These calculated values have been blurred a little, so none is exact.

In this work, the migration barrier along [1 0 1] for As migration by the interstitial mechanism in HfO2 (P21/c, monoclinic, charge +3) at the approximate hybrid DFT (HSE06) level is 3.70 eV.
We consider C2/m As2Te3(100) on P21/m HfSe3(001), for which the approximate r2SCAN+rVV10 with HSE06 band edges ΔE_v (film relative to the substrate) is about 1.4 eV.
Within the approximate DFT (r2SCAN) approximation, the formation energy of a vacancy for diffusion of Al-site Re via Al vacancies in fcc Al (Fm-3m) (remark: The lowest form has the vacancy as far from the guest as the definition allows, so they may repel, and be kept together only by the definition) takes the value 0.80 eV.
If you need the change in electron Schottky barrier height for a substitutional phosphorus impurity at the Si0.5Ge0.5/amorphous Ti0.50(Si,Ge)0.50 junction (sample 15, atomic plane 1, germanium site 4, adjacent to 1 titanium, 1 germanium and 2 silicon atoms), approximate r2SCAN (VASP, relaxed) gives -0.40 eV.
Turning to interstitial Co (Co_i) diffusion in monoclinic ZrO2 (P21/c, q = +2, unpaired electrons: 1) (remark: If the spin changes on the way, to 3 unpaired electrons, the barrier in r2SCAN could be as low as 2.90 eV; If the spin changes on the way, to 3 unpaired electrons, the barrier in HSE06 could be as low as 2.59 eV), the approximate DFT (r2SCAN) E_m (3D, upper bound) amounts to about 3.05 eV.
